Learned estimates of DFT results for materials that may not exist (not simulated directly)

Crystal	Symmetry	Method	Result
tetragonal AgIn3Sb2Se2	P-4m2, #115	ML-r²SCAN+rVV10, quasi-harmonic to first order	mean linear thermal expansion at 300 K by r2SCAN 4.5 10⁻⁶/K
monoclinic ZnCdCu2Ge2S7	C2/c, #15	ML-r²SCAN, quasi-harmonic to first order	mean linear thermal expansion at 300 K by r2SCAN 9.6 10⁻⁶/K
triclinic Ca3Fe3N5	P-1, #2	ML-r2SCAN	mean linear thermal expansion at 300 K 8.9 ppm/K
trigonal Na3MgP	P-3m1, #164	ML-r²SCAN, quasi-harmonic to first order	mean linear thermal expansion at 300 K by r2SCAN 33.4 10⁻⁶/K
rhombohedral ScInTe3	R3m, #160	ML-r²SCAN+rVV10, quasi-harmonic to first order	mean linear thermal expansion at 300 K by r2SCAN 9.8 10⁻⁶/K
triclinic Ag3AuLa2(SO4)6	P-1, #2	ML-r²SCAN, quasi-harmonic to first order	mean linear thermal expansion at 300 K by r2SCAN 14.1 10⁻⁶/K
monoclinic Mn2Al7Si2	P2, #3	ML-r2SCAN	mean linear thermal expansion at 300 K 13.3 ppm/K
monoclinic Ca4Cu2Ag5	P2/m, #10	ML-r2SCAN	mean linear thermal expansion at 300 K 18.6 ppm/K